Values estimated by a neural network:

InNbO4 in P2/c, Cl on O's site | ML-DFT-HSE06 (remark: further charges may be stable) | transition level above valence band (0/-1) 4.16 eV
orthorhombic Ag$_{2}$Zr(SeO$_{3}$)$_{2}$F$_{2}$ in No. 64, Al replacing Zr (AlZr) | ML-DD-RSH-CAM (remark: further charges may be stable) | transition level above valence band (0/-1) 1.72 eV
monoclinic In$_{4}$Al$_{2}$O$_{9}$ in No. 14, N replacing O (NO) | ML-DFT-HSE06 (remark: further charges may be stable) | transition level above valence band (0/-1) 1.78 eV
orthorhombic Tl$_{2}$HgGeS$_{4}$ in No. 31, antisite Tl on the Hg sublattice (TlHg) | ML-r²SCAN with HSE06 band edges (remark: further charges may be stable) | transition level above valence band (0/-1) 0.48 eV
monoclinic CaAl$_{2}$CdSiO$_{4}$F$_{6}$ in No. 15, antisite O on the F sublattice (OF) | ML-DFT-HSE06 (remark: further charges may be stable) | transition level above valence band (0/-1) 1.86 eV
Ge3N4 in P31c, Nd on Ge's site | ML-DFT-HSE06 (remark: further charges may be stable; 4f levels left out) | transition level above valence band (0/-1) 0.93 eV
LaScN2 in P63/mmc, Sc on N's site | ML-r²SCAN with HSE06 band edges (remark: further charges may be stable) | transition level above valence band (0/-1) 1.10 eV
rhombohedral NaErS$_{2}$ in No. 166, Te replacing S (TeS) | ML-DFT-HSE06 (remark: further charges may be stable; 4f levels left out) | transition level above valence band (0/-1) 3.56 eV
B2GeSiP4 in I-4, P vacancy | ML-r²SCAN with HSE06 band edges (remark: further charges may be stable) | transition level above valence band (0/-1) 0.74 eV
tetragonal Zn$_{3}$BeTe$_{4}$ in No. 121, antisite Zn on the Te sublattice (ZnTe) | ML-r²SCAN+rVV10 with HSE06 band edges (remark: further charges may be stable) | transition level above valence band (0/-1) 1.45 eV
triclinic BaSb$_{2}$F$_{12}$ in No. 2, F vacancy (VF) | ML-r²SCAN+rVV10 with HSE06 band edges (remark: further charges may be stable) | transition level above valence band (0/-1) 5.42 eV
CaV2O6 in C2/m, Co on V's site | ML-r²SCAN with HSE06 band edges (remark: further charges may be stable) | transition level above valence band (0/-1) 2.60 eV
tetragonal Na$_{3}$CoO$_{2}$ in No. 136, In replacing O (InO) | ML-DFT-HSE06 (remark: further charges may be stable) | transition level above valence band (0/-1) 1.96 eV
monoclinic LiH$_{2}$PO$_{2}$ in No. 12, N replacing O (NO) | ML-r²SCAN+rVV10 with HSE06 band edges (remark: further charges may be stable) | transition level above valence band (0/-1) 3.34 eV
tetragonal Tb$_{2}$Ti$_{2}$O$_{5}$S$_{2}$ in No. 139, Al replacing Ti (AlTi) | ML-DFT-HSE06 (remark: further charges may be stable; 4f levels left out) | transition level above valence band (0/-1) 0.00 eV
monoclinic C$_{6}$H$_{10}$Cu$_{2}$N$_{20}$ in No. 14, B replacing C (BC) | ML-r²SCAN with HSE06 band edges (remark: further charges may be stable) | transition level above valence band (0/-1) 1.52 eV
orthorhombic ScAsS$_{3}$ in No. 62, O replacing As (OAs) | ML-DFT-HSE06 (remark: further charges may be stable) | transition level above valence band (0/-1) 0.65 eV
orthorhombic CaSeO$_{4}$ in No. 63, Br replacing O (BrO) | ML-DFT-HSE06 (remark: further charges may be stable) | transition level above valence band (0/-1) 3.22 eV
InGa3P4 in P-43m, P on Ga's site | ML-DFT-HSE06 (remark: further charges may be stable) | transition level above valence band (0/-1) 1.86 eV
monoclinic Zn$_{2}$MoO$_{4}$(TeO$_{3}$) in No. 4, C replacing O (CO) | ML-DD-RSH-CAM (remark: further charges may be stable) | transition level above valence band (0/-1) 4.23 eV
orthorhombic La$_{4}$SbO$_{4}$I in No. 65, native Sb interstitial (Sb$_\text{i}$) | ML-DFT-HSE06 (remark: further charges may be stable) | transition level above valence band (0/-1) 0.69 eV
monoclinic NaSbSe in No. 8, Sb vacancy (VSb) | ML-r²SCAN+rVV10 with HSE06 band edges (remark: further charges may be stable) | transition level above valence band (0/-1) 0.32 eV
orthorhombic CuHg$_{2}$InS$_{4}$ in No. 31, Li replacing Hg (LiHg) | ML-DFT-HSE06 (remark: further charges may be stable) | transition level above valence band (0/-1) 0.03 eV
tetragonal Ga$_{2}$GeSe in No. 122, B replacing Ge (BGe) | ML-DFT-HSE06 (remark: further charges may be stable) | transition level above valence band (0/-1) 0.02 eV